Rough figures, taken from calculations and perturbed at random

According to approximate HSE06, a pair made of F in an interstitial position and an Y-on-Hf substitution in monoclinic hafnium dioxide [P2_1/c, No. 14] (remark: the host may rearrange around Y_Hf–F_i(-1); Y_Hf–F_i can rearrange into a lower defect; the host may rearrange around F_i(0); F_i can rearrange into a lower defect) has a binding energy (positive if they attract) (Y_Hf(-1) + F_i(0) → Y_Hf–F_i(-1)) of 0.43 eV.